ML estimates:

compound	functional	remark	formation energy [eV/atom]
amorphous Zr73Mg16B11 oxide	ML-r²SCAN+rVV10	a learned potential made the glass	-3.47
non-crystalline HfO2–ZnO (64 mol% HfO2, 36 mol% ZnO)	ML-r²SCAN+rVV10	a learned potential made the glass	-3.13
non-crystalline Si0.63B0.31Al0.06O1.21N0.4	ML-r²SCAN+rVV10	a learned potential made the glass	-2.31
non-crystalline SiO2–ZrO2–Al2O3 (62 mol% SiO2, 29.3 mol% ZrO2, 8.7 mol% Al2O3)	ML-r²SCAN+rVV10	a learned potential made the glass	-3.15